Estimated by a model fitted to DFT

* Im-3m Cr(100) on Im-3m Na(111): estimated r2SCAN+rVV10 separation work 1 J m-2
* Zr3AlN(001) [Cmcm]/carbon(111) [Fd-3m] stack: estimated r2SCAN+rVV10 (remark: this method failed a lab check: work of separation) separation work 5.2 J m-2